Estimates from a network trained on simulations for materials that may not exist

ML-r2SCAN run on bcc tungsten, dilute Bi impurity finished: enthalpy of dissolution of the solute from its elemental form = 3.99 eV
ML-r²SCAN+rVV10 run on Sn16Te12Pd3S4F [R-3m] finished: bulk modulus = 47.8 GPa
ML-r2SCAN run on Sr-Fe-Au compound Sr₆Fe₂Au [P3̄1m, No. 162] finished: bulk modulus = 19.7 GPa
ML-HSE06 run on Ac₄Ga₃FeO₁₂ (actinium gallium iron oxide) [Pna2₁, No. 33] finished: high-frequency dielectric constant ε∞ = 4.31
ML-r²SCAN with HSE06's shift run on amorphous Ge51Si49 oxide (remark: a learned potential made the glass; this method failed a lab check) finished: predicted Tauc bandgap Eg = 5.55 eV
ML-r²SCAN with HSE06 band edges run on interface between rhenium trioxide and cadmium telluride (001) (remark: this method failed a lab check) finished: electron injection barrier = 0.94 eV
ML-r2SCAN run on Sr-Pd compound Sr₂Pd₃ [Cmcm, No. 63], (100) slab finished: electron work function = 2.70 eV
ML-r2SCAN run on alumina/crystalline Ta₃MoN₄ interface (remark: a learned potential made the glass; this method failed a lab check) finished: effective workfunction Φ_eff = 5.09 eV
ML-r²SCAN+U run on SrCaSn₂O₆ (strontium calcium tin oxide) [Pmn2₁, No. 31], (110) slab finished: surface energy γ = 1.43 J/m2
ML-r2SCAN run on Mn3Nb2O7 [I4/mmm], (001) surface finished: surface energy γ = 0.76 J/m2
ML-r2SCAN run on interface between lanthanum monoselenide and zinc oxide (0001̄) finished: areal energy density of the interface = -1.98 J/m2
ML-r2SCAN run on Sr₂Hf₁₁O₂₄ (strontium hafnium oxide) [P1, No. 1] finished: average electron effective mass = 3.9 m_0
ML-r²SCAN+rVV10 run on amorphous Ge₀.₀₅Sb₀.₁₅Te₀.₈ (remark: a learned potential made the glass) finished: energy of formation = 0.07 eV/atom
ML-HSE06 run on LiS₂·8H₂O [P2/c, No. 13] finished: predicted bandgap energy = 4.31 eV
ML-r2SCAN run on ZnBe₃Te₄ (zinc beryllium telluride) [Cmc2₁, No. 36] finished: static εr = 8.8
ML-r2SCAN run on amorphous SiO₂/HfO₂ stack with an oxide layer whose cations are 75% tellurium and 25% boron (remark: a learned potential made the glass; this method failed a lab check; the HfO2 is largely crystalline) finished: threshold voltage shift = -0.861 V
ML-r2SCAN run on Cs-Zn-In compound Cs₈ZnIn₁₀ [P4/nnc, No. 126] finished: high-frequency dielectric constant ε∞ = 10.0
ML-r2SCAN run on tin(IV) nitride [Fd3̄m, No. 227], (111) slab, from the bulk band edges finished: ionisation energy = 5.86 eV
ML-r2SCAN run on Ba-Zn-In compound BaZn₂In [P6₃/mmc, No. 194] finished: predicted bandgap energy = 0.00 eV
ML-r²SCAN with hybrid band edges run on Ta₂Si₂O₉/ML molybdenum ditelluride heterojunction (remark: a learned potential made the glass; this method failed a lab check) finished: conduction-band offset (Ta₂Si₂O₉ minus MoTe₂) = 0.76 eV
ML-HSE06 run on TaTe2Br6 [P-1] finished: predicted bandgap energy = 1.34 eV
ML-r²SCAN+D4 run on Y₄N₃F [P6̄m2, No. 187] finished: predicted bandgap energy = 0.00 eV
ML-DD-RSH-CAM run on CuSbTe2 [P3m1], Pr on Cu's site (remark: further charges may be stable; 4f levels left out) finished: (1+/0) charge transition level above the VBM = 0.68 eV
ML-PBEsol run on Ti3Ru3AsP2 [Cmc21] finished: bulk modulus = 225 GPa
ML-r2SCAN run on Hf₂AlS (hafnium aluminum sulfide) [P6₃/mmc, No. 194] finished: electrical resistivity at 300 K = 26.8 uOhm cm
ML-r2SCAN run on CsSnIO6 [P312] finished: ε∞ (r2SCAN) = 2.87
ML-r2SCAN run on Ag2B2Se3S [C2] finished: predicted bandgap energy = 2.04 eV
ML-r²SCAN+rVV10 run on zinc silicon nitride [Pna2₁, No. 33], (100) slab finished: ionisation energy = 5.64 eV
ML-r²SCAN+rVV10 with HSE06 band edges run on BaMnSc₂S₅ (barium manganese scandium sulfide) [Cmcm, No. 63], Li on the Ba site (remark: further charges may be stable) finished: (0/1−) charge transition level above the VBM = 0.31 eV
ML-r2SCAN run on Zn3(VO)2(PO4)4 [Fmm2], (012) surface finished: ionisation energy = 7.69 eV
ML-r2SCAN run on Rh₁₁Ge₆ (rhodium germanide) [C222, No. 21], (031) slab finished: electron work function = 4.77 eV
ML-r²SCAN+rVV10 run on molybdenum(110) on a C54-structured titanium disilicide (001) substrate (remark: this method failed a lab check) finished: separation work = 4.62 J/m2